Values estimated by a neural network for real and hypothetical materials (not simulated directly)

Crystal	Symmetry	System	Functional	Remark	Result
NbO(VO4)	Pnma	neutral O vacancy, O-rich	ML-r2SCAN	-	formation energy E_f 3.80 eV
a-Si0.16As0.09Sb0.39Te0.15S0.21	-	-	ML-r²SCAN+D3	a learned potential made the glass	form. energy -0.10 eV/atom
β-Ga2O3/β-Ga0.5Al1.5O3 interface on β-Al0.5In0.25Ga1.25O3(010)	-	-	an ML model of a dielectric-dependent hybrid with spin–orbit coupling	this method failed a lab check	valence band lineup (β-Ga2O3 measured from β-Al1.5Ga0.5O3) 0.15 eV
SnS2 monolayer/Ru(0001)	-	-	ML-r²SCAN+rVV10 with HSE06 band edges	this method failed a lab check	barrier height ΦBn 0.81 eV
rhombohedral Ba3As2O8(01-12)/hexagonal MoS2(0001) stack, lattice match 2	-	-	ML-r²SCAN+rVV10	this method failed a lab check	interfacial work of separation 0.33 J/m2
amorphous SiO2/HfO2 with an oxide layer of 75% P and 25% Po	-	-	ML-r2SCAN	a learned potential made the glass; this method failed a lab check; the HfO2 is largely crystalline	threshold voltage shift -1.000 V
Ba6HfO8	#225	-	ML-r2SCAN	-	optical dielectric constant calculated with r2SCAN 3.64
film of orthorhombic Ru5Si3(100) on tetragonal CdSnP2(101)	-	-	ML-r²SCAN+rVV10 with HSE06 band edges	this method failed a lab check	barrier height ΦBn 0.51 eV